Machine-learning estimates, not calculations

ML-predicted HSE06 run on α-Al2O3, complex of a Sn atom occupying an Al site and Y on the Al site (remark: shallow levels aren't counted) finished: transition level above valence band (-1/-2) = 8.04 eV